Estimates for ideal, clean interfaces

ML-predicted r²SCAN+rVV10 predicts that MoP(10-10) [P-6m2] deposited on CdS(10-10) [P63mc] (remark: this method failed a lab check: work of separation) has a work per unit area to separate the interface into two free surfaces of 0.87 J m⁻².
ML-predicted r²SCAN+rVV10 predicts that ZrO2(100) [P42/nmc] deposited on MgSe2(110) [Pa-3] has a work per unit area to separate the interface into two free surfaces of 1.06 J m⁻².
ML-predicted r²SCAN+rVV10 predicts that Pm-3m Pd3Sn(111) on Pm-3m Ni3Si(110) has a work per unit area to separate the interface into two free surfaces of 3.66 J m⁻².
ML-predicted r²SCAN+rVV10 predicts that InGaAs2(100) [P-4m2] [zincblende (110)] deposited on MgF2(110) [P42/mnm] has a work per unit area to separate the interface into two free surfaces of 0.31 J m⁻².
ML-predicted r²SCAN+rVV10 predicts that ZrB12(111) [Fm-3m] deposited on YNiSb(100) [F-43m] (remark: this method failed a lab check: work of separation) has a work per unit area to separate the interface into two free surfaces of 3.09 J m⁻².
ML-predicted r²SCAN+rVV10 gives CrO2(100) [P42/mnm] deposited on SrMg2N2(10-11) [P-3m1] (remark: this method failed a lab check: work of separation) a work per unit area to separate the interface into two free surfaces of 1.72 J m⁻².
ML-predicted r²SCAN+rVV10 predicts that Pm-3m TbMg(111) on Fm-3m K2O(111) (remark: this method failed a lab check: work of separation) has a work per unit area to separate the interface into two free surfaces of 0.96 J m⁻².
ML-predicted r²SCAN+rVV10 gives Pd2Si(10-10) [P-62m] deposited on NbSe2(0001) [P63/mmc] a work per unit area to separate the interface into two free surfaces of 1.19 J m⁻².